Machine-learning estimates, not calculations

With ML-r²SCAN+rVV10, we obtain for orthorhombic Nb2C (201) on hexagonal AlN (10-10) (remark: this method failed a lab check: work of separation) a work of separation of 2.73 J/m².
With ML-r²SCAN+rVV10, we obtain for Im-3m Li(110) on Pnnm CaBr2(110) (remark: this method failed a lab check: work of separation) a work of separation of 0.42 J/m².
With ML-r²SCAN+rVV10, we obtain for full-Heusler Co2FeAl (100) on orthorhombic MgB4 (101) (remark: this method failed a lab check: work of separation) a work of separation of 3 J/m².
Calculations on trigonal Ni2In3 (0001) on hexagonal Ti (10-10) with ML-r²SCAN+rVV10 yield a work of separation of 3.34 J/m².
With ML-r²SCAN+rVV10, we obtain for cubic NbC (100) on Td-TaIrTe4 (001) a work of separation of 0.73 J/m².
Calculations on Pm-3m LuPd(110) on Pbam Ca2SnO4(101) with ML-r²SCAN+rVV10 (remark: this method failed a lab check: work of separation) yield a work of separation of 2.11 J/m².
Calculations on TiO2 (101) [I41/amd] on γ-Sr2GeSe4 (100) with ML-r²SCAN+rVV10 yield a work of separation of 0.61 J/m².
Calculations on Im-3m Nb(110) on P63/mmc Ta3AlC2(0001) with ML-r²SCAN+rVV10 yield a work of separation of 5.36 J/m².
Calculations on CoAl (110) in contact with Sc-terminated ScB2 (0001) (aluminium diboride structure) with ML-r²SCAN+rVV10 (remark: this method has passed no lab check, and failed one on pairs that react) yield a work of separation of 3.68 J/m².
With ML-r²SCAN+rVV10, we obtain for B2 HoHg (110) on hexagonal Tb (0001) a work of separation of 2.16 J/m².
Calculations on cubic KMgF3 (110) on tetragonal LaCuOS (102) with ML-r²SCAN+rVV10 yield a work of separation of 0.92 J/m².
Calculations on B2 SmRh (110) on trigonal TiS2 (0001) with ML-r²SCAN+rVV10 (remark: this method failed a lab check: work of separation) yield a work of separation of 1.95 J/m².
Calculations on Na (110) in contact with NiGe (210) (MnP structure) with ML-r²SCAN+rVV10 (remark: this method has passed no lab check, and failed one on pairs that react) yield a work of separation of 1.45 J/m².
With ML-r²SCAN+rVV10, we obtain for cubic MgAg (100) on hexagonal LaZn5 (11-21) a work of separation of 2.04 J/m².
With ML-r²SCAN+rVV10, we obtain for trigonal Ti3O (0001) on cubic MgPd (111) a work of separation of 3.66 J/m².
Calculations on Cu3Au (111) in contact with CoSi (110) (FeSi structure) with ML-r²SCAN+rVV10 (remark: this method has passed no lab check, and failed one on pairs that react) yield a work of separation of 2.72 J/m².
Calculations on cubic CsCl (100) on cubic BaSnO3 (100) with ML-r²SCAN+rVV10 yield a work of separation of 0.61 J/m².
Calculations on orthorhombic PtSi (101) on rhombohedral Bi4Se3 (0001) with ML-r²SCAN+rVV10 yield a work of separation of 1.06 J/m².
With ML-r²SCAN+rVV10, we obtain for R-3m Ba3P2O8(0001) on P-3m1 SrMg2Bi2(0001) a work of separation of 0.55 J/m².
Calculations on Be(0001) on BaO(110) (rock salt structure) with ML-r²SCAN+rVV10 (remark: this method failed a lab check: a work of adhesion's change between two substrates) yield a work of separation of 0.68 J/m².
Calculations on trigonal BaMg2As2 (10-11) on trigonal Hf2N2S (01-11) with ML-r²SCAN+rVV10 yield a work of separation of 0.78 J/m².
With ML-r²SCAN+rVV10, we obtain for Fd-3m ZrW2(111) on P42/m La2Pd2O5(110) (remark: this method failed a lab check: work of separation) a work of separation of 4.18 J/m².
With ML-r²SCAN+rVV10, we obtain for layered hexagonal MgMoN2 (0001) on hexagonal WSe2 (0001) a work of separation of 1.02 J/m².
With ML-r²SCAN+rVV10, we obtain for Im-3m Ta(111) on Cmcm AgCuS(001) (remark: this method failed a lab check: work of separation) a work of separation of 3.81 J/m².
With ML-r²SCAN+rVV10, we obtain for monoclinic Ir4Si5 (001) on cubic Fe3O4 (100) a work of separation of 2.23 J/m².
Calculations on Cd (0001) in contact with SrF2 (110) (fluorite structure) with ML-r²SCAN+rVV10 (remark: this method failed a lab check: a work of adhesion's change between two substrates) yield a work of separation of 0.34 J/m².
With ML-r²SCAN+rVV10, we obtain for P4/mmm TaRu(111) on Fddd RuAl2(111) (remark: this method failed a lab check: work of separation) a work of separation of 4.15 J/m².
With ML-r²SCAN+rVV10, we obtain for TiSi2 (001) [Fddd] on cubic ZrO2 (111) (remark: this method failed a lab check: work of separation) a work of separation of 1.37 J/m².
With ML-r²SCAN+rVV10, we obtain for tetragonal CaMoO4 (112) on α-CaF2 (111) a work of separation of 0.83 J/m².
Calculations on Au (111) in contact with YF3 (001) (β-YF3 structure) with ML-r²SCAN+rVV10 (remark: this method failed a lab check: a work of adhesion's change between two substrates) yield a work of separation of 0.51 J/m².
With ML-r²SCAN+rVV10, we obtain for tetragonal MoSi2 (101) on body-centered cubic K (110) a work of separation of 1.24 J/m².
Calculations on cubic SrHg (100) on monoclinic TaON (111) with ML-r²SCAN+rVV10 (remark: this method failed a lab check: work of separation) yield a work of separation of 1.66 J/m².